Approximate values from a learned model for real and hypothetical materials (not first-principles results).

Within ML-r2SCAN+rVV10 with HSE06 band edges, the Pt(110)/rhombohedral InSe(0001) interface (remark: this method failed a lab check) is found to have a ΦBn of 0.2 eV.